Estimates, from a fitted model

Columns: ML-estimated enthalpy of formation from the elements [eV/atom]; ML-estimated Debye temperature θ_D [kelvin]; ML-estimated bulk modulus B [gigapascals]
MgTeO4: -1.88 574 154
Ga2SiO4F2: -2.82 605 137
SmMn: -0.04 209 46.8
Al4In5As9: -0.43 291 68
BrCl3 (bromine trichloride): -0.15 140 7.0
Li6Ti2Tl3Cu7: -0.11 246 65
Ag3FeSe2: -0.18 167 62
AgO2: 0.08 308 79
Ag3Se2: -0.11 161 58
N2Si2: -1.19 672 87
Sr3Zn: -0.09 154 16.4
LiSbO: -1.40 272 41.8
DyI4: -1.33 108 13.1
BCl4K: -1.58 177 10.4
ScIr3: -0.62 324 248
Rb2ReBr6: -1.23 124 14.8